Estimates, from a fitted model

Columns: ML-estimated bandgap [electron-volts]; ML-estimated formation energy [eV/atom]; ML-estimated bulk modulus [GPa]; ML-estimated highest optical phonon frequency [cm-1]; ML-estimated static dielectric constant
CsSm(PS3)2, 3.0 -1.20 23 595 10
Eu2MnSi2Se6O, 2.2 -1.49 43 612 10
In3BAs4, 0.55 -0.12 74 572 15
Cs3VGeS6, 1.8 -1.17 18 504 8
K3AsS3, 3.0 -1.12 18 372 7.6
rhombohedral Na0.1Li3.9SrP2 (R-3m, #166), 2.1 -0.93 42 436 15
Ca3InS4H, 2.6 -1.60 42 1009 15
AlP0.7Sb0.3, 1.9 -0.60 79 434 11
MnTaNO2, 1.9 -2.08 180 782 32
Li3.2Tl0.8CdI6, 3.4 -1.10 15 266 10
Li9Ce3As7, 0.9 -1.07 49 376 22
Ge0.8Cd0.2Se, 1.3 -0.33 38 219 31
BaFe2Sb4Pd2O12, 1.4 -1.60 77 721 14
KScS2O6, 5.6 -2.22 32 1082 7.6
YSr2V0.99Fe0.01O6, 2.4 -3.27 120 834 17
Bi0.46Sb1.54Se2.69S0.31, 1.0 -0.26 34 251 100
tetragonal MgZnSi2As4 (I-4, #82), 1.8 -0.31 70 409 11
Ca2.8Dy1.2Bi3, 0.22 -1.01 43 191 21
Mn0.95Ni0.05SiN2, 3.5 -1.02 190 949 12
Sr2Ni0.17Zn0.83TeO6, 4.1 -2.33 140 764 15
cubic Cu1.82K0.1O0.9N0.18 (Pn-3m, #224), 2.0 -0.49 90 784 8
V2Tl4S11, 1.5 -0.49 24 520 17
Cu0.4NiAg1.6GeSe4 (I-4), 1.0 -0.27 51 284 14
K6Ta1.17Nb2.83S25, 2.0 -0.91 19 530 9
CaV2SeO8, 2.7 -2.23 58 987 12
NaCuZrSe3, 1.0 -1.20 40 241 34
Rb2PtBr3Cl3, 1.9 -1.31 14 312 6.1
VCs(BrO4)2, 2.8 -0.78 19 931 10
CsIn2CuSe4, 1.4 -0.79 28 235 10
Ag0.85Rb0.15AlO2, 3.3 -2.28 120 844 9
K2Ba3Se4, 3.1 -1.99 27 163 10
Ag3Ta3B2O10.2S1.8, 2.8 -2.12 100 1306 31